Task: estimate the ML-DFT-r2SCAN result for a crystalline TiAlN2 electrode on amorphous Al2O3, interfacial oxygen 2 nm⁻² (remark: a learned potential made the glass; this method failed a lab check).
Answer: effective work function 3.83 eV

Q: What does ML-DFT-r2SCAN give for a crystalline Nb3HfC4 electrode on amorphous HfO2, interfacial oxygen 4.5 nm⁻² (remark: a learned potential made the glass; this method failed a lab check)?
A: The effective work function is 3.86 eV.

Q: What does ML-DFT-r2SCAN give for a Zn3Hf electrode on amorphous ZrO2 (remark: a learned potential made the glass; this method failed a lab check)?
A: The effective work function is 3.81 eV.

Q: What does ML-DFT-r2SCAN give for an Au3Ru electrode on amorphous HfO2 (remark: a learned potential made the glass; this method failed a lab check)?
A: The effective work function is 4.83 eV.

Q: What does ML-DFT-r2SCAN give for a crystalline W3ZrN4 electrode on amorphous HfO2, interfacial oxygen 7 nm⁻² (remark: a learned potential made the glass; this method failed a lab check)?
A: The effective work function is 4.81 eV.

Task: estimate the ML-DFT-r2SCAN result for Ir3V on amorphous Al2O3 (remark: a learned potential made the glass; this method failed a lab check).
Answer: effective work function 4.76 eV

Task: estimate the ML-DFT-r2SCAN result for a RhSn electrode on amorphous Al2O3 (remark: a learned potential made the glass; this method failed a lab check).
Answer: effective work function 4.43 eV

Task: estimate the ML-DFT-r2SCAN result for an Au3Pt electrode on amorphous Al2O3, interfacial oxygen 4.5 nm⁻² (remark: a learned potential made the glass; this method failed a lab check).
Answer: effective work function 6.45 eV